Estimated by a model fitted to DFT

ML-predicted HSE06 gives a complex of vanadium in an interstitial position and a tungsten-for-hafnium substitution in ferroelectric orthorhombic HfO₂ a binding energy (positive if bound) for W(Hf) (q = 0) + vanadiumᵢ (q = +1) → (W(Hf)–vanadiumᵢ) (q = +1) of 0.76 eV.